Approximate values from a learned model:

Calculations on tetragonal DyCu4Al8 [I4/mmm] with ML-revTPSS yield an E_form of -0.35 eV atom⁻¹.